Compound & Space group & Case & Theory & Migration energy [eV] \\
\hline
AgNdO2 & R-3m & Ag migration by the interstitial mechanism, charge: 1, path: the easiest & ML-HSE06 on a learned potential's paths & 0.32 \\
Pd3Nb & #221 & Pd_{i} diffusion, path: the easiest & ML-r2SCAN on a learned potential's paths & 0.35 \\
SrMo(PO4)2 & #2 & migration of the Sr vacancy, ion charge: 2, path: the easiest & ML-r2SCAN+U on a learned potential's paths & 2.04 \\
Cs3ScF6 & #14 & F_{i} diffusion, ion charge: -1, path: the easiest & ML-HSE06 on a learned potential's paths & 0.28 \\
RbMgInAs2 & #12 & migration of the In vacancy, ion charge: 3, path: the easiest & ML-HSE06 on a learned potential's paths & 1.08 \\
CdAlBiTe & #160 & migration of the Bi vacancy, ion charge: 1, path: the easiest & ML-r2SCAN+rVV10 on a learned potential's paths & 1.42 \\
Tl3SbS4 & #217 & migration of the Tl vacancy, ion charge: 1, path: the easiest & ML-r2SCAN+rVV10 on a learned potential's paths & 0.37 \\
Ni2CoGe & #139 & migration of the Ni vacancy, path: the easiest & ML-r2SCAN on a learned potential's paths & 1.25 \\